Estimates, from a fitted model

Columns: ML-estimated band-gap energy [eV]; ML-estimated highest optical phonon frequency [THz]; ML-estimated room-temperature thermal conductivity [W/(m K)]; ML-estimated bulk modulus [GPa]; ML-estimated enthalpy of formation ΔH_f [eV/atom]
Cd₂SmNbO₆ (C2/m) | 3.37 22 1.71 140 -2.55
Hg₂.₇Pb₀.₃Bi₂Se₂Cl₈ | 2.94 8.6 0.351 25 -0.81
K₃Al₃Sn₇S₂₀ | 2.63 14 1.04 24 -0.90
Ba₃W₂N₆ | 1.86 28 3.15 80 -0.95
Mo₀.₈W₀.₂Te₂ | 0.71 8.6 11.5 37 -0.27
Cu₁.₉Ni₀.₁O | 2.39 19 3.93 120 -0.62
K₀.₆Cs₀.₄TbTe₄ | 0.92 5.7 0.86 29 -1.07
AsPtC | 1.03 29 25.5 180 0.14
CsAg₂TeS₄.₈O₁.₂ | 2.19 23 0.421 19 -0.44
ordered K₀.₅Li₁.₅O | 5.29 16 4.67 55 -1.85
Cs₂Ge₂S₄.₆Te₀.₄ | 2.65 14 0.67 15 -0.93
Sr3Sc2Cu2Cl2O5 | 3.41 19 2.33 80 -2.83
YSbSe₂O | 0.90 14 1.65 60 -1.73
Li₁.₂₉₅Zn₁.₁Ag₀.₅₅₅SnS₄.₁ | 2.40 13 1.51 46 -0.86
In₀.₉AgSn₀.₁O₂ | 2.99 19 3.52 130 -1.25
Cu₁₀Cd₂Sb₄S₁₂.₉Te₀.₁ | 1.37 11 0.71 51 -0.35
BiOI₀.₉₅Br₀.₀₅ (P4/nmm) | 1.75 14 0.97 36 -0.99
Sr10Sm2Al2Mo3O25 | 2.96 26 1.40 100 -3.08
La₄KSbS₉ | 2.33 11 0.81 51 -1.91
GeSe₀.₄S₁.₆ | 2.99 13 3.21 17 -0.43
LiIn₀.₂Ga₀.₈S₂ | 3.72 13 4.54 47 -1.19
Bi2AuSe4Cl | 0.86 7.0 0.50 38 -0.34
Ga₁.₉₅Sn₀.₀₅O₃ | 4.95 23 9.5 180 -2.25
BaTa₂O₆ (barium metatantalate) | 3.65 27 2.54 130 -3.24
Rb₁.₉₄Ag₀.₀₆O₂ | 2.04 21 1.06 28 -1.21
Ir₀.₁Ru₀.₉S₂ | 1.33 14 15.1 190 -0.67
LiMg4I3O12 | 4.37 25 1.42 60 -1.69
CrBi₂Cl₁.₆I₀.₄O₁₁ | 2.98 34 1.01 38 -0.73
Ba₇ZnGeW₄O₂₂ | 3.71 27 1.67 100 -2.79
BaAg₂GeSe₃S (P1) | 1.66 11 0.447 39 -0.84
Cs₂LiNbSe₄ | 2.43 12 0.73 16 -1.27
LiPrGe2S6 | 2.57 14 1.04 45 -1.15